Approximate values from a learned model for real and hypothetical materials (not first-principles results):

Zr2FePdSn2 (I-42d, no. 122) by ML-r2SCAN → electron mass (in the ab plane) 0.95 m_e
BaGeIrO6 (P312) by ML-r2SCAN → electron mass (in the ab plane) 2.29 m_e
HgAs2 (R3m, no. 160) by ML-r²SCAN+rVV10 → electron mass (in the ab plane) 0.183 m_e
LiNbO3 (P4mm, no. 99) by ML-r2SCAN → electron mass (in the ab plane) 0.33 m_e
CdZrBr6 (P-31c, no. 163) by ML-r²SCAN+U+rVV10 → electron mass (in the ab plane) 3.2 m_e
InZn2PN4 (I-42m) by ML-r2SCAN → electron mass (in the ab plane) 0.249 m_e
Os4Al4Ge3 (P-4c2) by ML-r2SCAN → electron mass (in the ab plane) 1.03 m_e
K2FeGeF6 (R-3, no. 148) by ML-r²SCAN+U → electron mass (in the ab plane) 1.66 m_e
CaCuMg14O16 (P4/mmm) by ML-r2SCAN → electron mass (in the ab plane) 6.5 m_e
Sc3RhS6 (R-3, no. 148) by ML-r2SCAN → electron mass (in the ab plane) 1.11 m_e
Y3TbC2Se2 (P3m1) by ML-r2SCAN → electron mass (in the ab plane) 0.241 m_e
CsLuSe2 (R-3m, no. 166) by ML-r²SCAN+rVV10 → electron mass (in the ab plane) 0.41 m_e
Bi3SeBr7 (P4_2/mnm, no. 136) by ML-r²SCAN+rVV10 → electron mass (in the ab plane) 0.38 m_e
ZnMnCl6 (R-3) by ML-r²SCAN+U → electron mass (in the ab plane) 3.6 m_e
CdInSbS (R3m, no. 160) by ML-r²SCAN+rVV10 → electron mass (in the ab plane) 0.095 m_e
BeScSbSe (R3m) by ML-r²SCAN+rVV10 → electron mass (in the ab plane) 0.50 m_e
Li4Zr2Si3O12 (R-3c) by ML-r2SCAN → electron mass (in the ab plane) 2.00 m_e
LiLa2Te2AuSe2 (I-42d) by ML-r²SCAN+rVV10 → electron mass (in the ab plane) 0.63 m_e
KSrFePdF8 (P-31c, no. 163) by ML-r2SCAN → electron mass (in the ab plane) 40 m_e
NaInSnTe4 (I-4) by ML-r²SCAN+rVV10 → electron mass (in the ab plane) 0.67 m_e
RaSr2Ca2F10 (I4/mmm) by ML-r2SCAN → electron mass (in the ab plane) 0.53 m_e
Ag2TlIrBr6 (R-3) by ML-r²SCAN+rVV10 → electron mass (in the ab plane) 0.86 m_e
TlCeSe2 (R-3m, no. 166) by ML-r²SCAN+rVV10 → electron mass (in the ab plane) 11.1 m_e
ZnAl2SnN4 (I-42m, no. 121) by ML-r2SCAN → electron mass (in the ab plane) 0.217 m_e
DyBi2O4Br (P4/mmm, no. 123) by ML-r2SCAN → electron mass (in the ab plane) 0.222 m_e
CaMoO4 (I4_1/a, no. 88) by ML-r2SCAN → electron mass (in the ab plane) 2.13 m_e
Rb3(B12H12)I (R-3m) by ML-r2SCAN → electron mass (in the ab plane) 0.41 m_e
Li4AgF5 (R-3m, no. 166) by ML-r2SCAN → electron mass (in the ab plane) 0.71 m_e
NaPdIrF6 (P-31c, no. 163) by ML-r2SCAN → electron mass (in the ab plane) 26.7 m_e
RaWSe4 (P321, no. 150) by ML-r2SCAN → electron mass (in the ab plane) 1.48 m_e
TaMnRuO6 (P312) by ML-r²SCAN+U → electron mass (in the ab plane) 2.02 m_e
BeCd4Se5 (I-4) by ML-r²SCAN+rVV10 → electron mass (in the ab plane) 0.135 m_e